# Approximate values from a learned model for materials that may not exist

When AuCd6HgInTe10Zn in C2/c, no. 15 is calculated with ML-r2SCAN+rVV10, the effective mass of electrons is 0.117 m_0.

When La3MnO22Sn2Ta9 in P4_2/mbc, no. 135 is calculated with ML-DFT (r2SCAN), the static relative permittivity is 31.7.

When a dilute S solute in Si in I41/amd is calculated with ML-DFT (r2SCAN), the heat of solution ΔH_sol from the pure element is 0.10 eV.

We ran ML-r2SCAN+rVV10 on CrGeS5TlZr in R3, no. 146 (temperature: 300) and found that its average lattice thermal conductivity κL at room temperature without isotope scattering (Boltzmann transport equation, r2SCAN) is 1.19 W/(m K).

When amorphous silicon tantalum phosphorus oxide (Ta/(Si+Ta+P) = 0.23, P/(Si+Ta+P) = 0.22) is calculated with ML-r2SCAN+rVV10 (remark: a learned potential made the glass), the volumetric mass density is 3.50 g/cc.

When BaTiF6 (11-20) (R-3m)/CaSe (100) (Fm-3m) is calculated with ML-r2SCAN+rVV10 with HSE06 band edges, the valence band offset of BaTiF6 with respect to CaSe is -5.76 eV.

When amorphous tin indium gallium zinc oxide (In/(Sn+In+Ga+Zn) = 0.18, Ga/(Sn+In+Ga+Zn) = 0.17, Zn/(Sn+In+Ga+Zn) = 0.06) is calculated with ML-r2SCAN+rVV10 (remark: a learned potential made the glass), the volumetric mass density is 6.44 g/cc.

We ran ML-DFT (r2SCAN) on beta-pentalithium aluminate and found that its formation enthalpy is -2.40 eV/atom.

We ran ML-r2SCAN+rVV10 with HSE06 band edges on Lu (10-11) (P6_3/mmc) on a TiS2 (0001) (P-3m1) substrate (remark: this method failed a lab check) and found that its n-type Schottky barrier height is 0.20 eV.

We ran ML-r2SCAN with hybrid band edges on amorphous Ti0.9Sn0.1O2 on 4H-SiC (remark: a learned potential made the glass; this method failed a lab check) and found that its conduction band offset (CBO, Ti0.9Sn0.1O2 relative to 4H-SiC) is -0.37 eV.

We ran ML-r2SCAN+rVV10 on P63/mmc Mg(10-10) on Pm-3m Ni3Si(111) (remark: this method failed a lab check) and found that its work of separation is 2.61 J/m².

When BaAl2Te4 in P4/nbm is calculated with ML-DFT (r2SCAN), the static relative permittivity is 9.4.

We ran an ML model of the study of adsorption in HSE06 (starting from r2SCAN+rVV10's structures) on the AgTeV(100) surface in C2/m, no. 12 and found that its H adsorption energy (HSE06) is 0.50 eV.

We ran ML-r2SCAN+rVV10 on Be5Ca2F20Sr3 in P1, no. 1 and found that its predicted E_gap is 7.71 eV.

When amorphous Si87Al13 oxynitride with 33% N is calculated with ML-hybrid DFT (HSE06) (remark: a learned potential made the glass), the predicted band gap including tail states is 4.80 eV.

When O8Se8ThZr7 in R3, no. 146 is calculated with ML-DFT (r2SCAN), the effective mass of electrons is 1.77 m_0.

When GaSb3Sr3 in Cmce, no. 64 is calculated with ML-r2SCAN+rVV10, the formation enthalpy is -1.05 eV/atom.

We ran ML-r2SCAN with HSE06 band edges on Mg on Al's site in AgAlGe2O6 in C2/c (remark: further charges may be stable) and found that its ε(1−/0) − Ev is 1.51 eV.

When Pd3Au4Zn2 in C2/m is calculated with ML-DFT (r2SCAN), the predicted E_gap is 0.00 eV.

We ran ML-HSE06 + spin-orbit coupling on Hg0.125Mg0.875Se0.625Te0.375/Zn0.1875Cd0.8125S0.6875Se0.3125 (substrate: ZnTe(001)) (remark: this method failed a lab check) and found that its conduction band offset of Zn0.1875Cd0.8125S0.6875Se0.3125 with respect to Hg0.125Mg0.875Se0.625Te0.375 is -0.74 eV.

When a film of NbAs (101) (I4_1md) on NiCl2 (0001) (R-3m) is calculated with ML-r2SCAN+rVV10 (remark: this method failed a lab check), the work of separation is 0.52 J/m².

When Cr2F15Gd2Tl in R-3, no. 148 is calculated with ML-DFT (r2SCAN), the B0 is 19.8 GPa.

When CsK5O9Ru2 in C2/m, no. 12 is calculated with ML-DFT (r2SCAN), the ε∞ is 3.26.

We ran ML-DFT (r2SCAN) on the Ac3Au2S3Sc3(010) surface in Cmce, no. 64 and found that its vacuum work function is 2.46 eV.

We ran ML-r2SCAN+rVV10 on amorphous Si28As36S36 (remark: a learned potential made the glass) and found that its Young's modulus is 20.9 GPa.

We ran ML-BEEF-vdW, on RPBE's structures on the GeScSi(11-1) surface in C2/c, no. 15 and found that its energy of adsorption Ead of hydrogen at the BEEF-vdW level is -0.13 eV.

We ran ML-DFT (r2SCAN) on amorphous yttrium magnesium oxide (Y0.85Mg0.15O1.425) (remark: a learned potential made the glass) and found that its static dielectric constant ε0 is 17.6.

We ran ML-r2SCAN+rVV10 with HSE06 band edges on monolayer MoSSe (Se side down) on Rh(100) (remark: this method failed a lab check) and found that its n-type Schottky barrier height is 1.04 eV.

We ran ML-r2SCAN with HSE06 band edges on a Sr substitutional on Ca (Sr(Ca)) in Ca2O3Zn in Cmc2_1, no. 36 (in the growth that favours it most) (remark: further charges may be stable) and found that its defect formation energy with EF halfway between the VBM and CBM is 0.24 eV.

We ran an ML model of a dielectric-dependent hybrid + spin-orbit coupling on La0.5Y0.5Al0.5Ga0.5O3/YLuO3 on Sr0.5Pb0.5Hf0.25Ti0.75O3(001) (remark: this method failed a lab check) and found that its valence band offset of La0.5Y0.5Al0.5Ga0.5O3 with respect to YLuO3 is -0.51 eV.

When a-P-Sb-Mg (16 at.% Sb and 9 at.% Mg, balance P) is calculated with ML-r2SCAN+rVV10 (remark: a learned potential made the glass), the Young's modulus is 43.2 GPa.

When Ga3In3La2 in Pmmm, no. 47 is calculated with ML-DFT (r2SCAN), the bare plasma frequency ωpl is 5.38 eV.